Neural-network predictions.

O vacancy hopping in Pb₂TmSbO₆ (#15) (ion charge: -2, path: the easiest) was studied in ML-HSE06 on a learned potential's paths, where its migration barrier equals 0.55 eV.
Within ML-r2SCAN, the TiZr–amorphous ZrO₂ interface, with 2 interfacial O atoms per nm² (remark: a learned potential made the glass) is found to have a work of adhesion Wad for rigid separation of 4.43 J/m2.
Within ML-r2SCAN, Ba4GaSbO8 (P4/nbm) is found to have a hole effective mass mh* of 2.21 m_e.
Within ML-PBEsol, the (012) surface plane of ZrIr₃ (#59) is found to have a vacuum work function of 4.65 eV.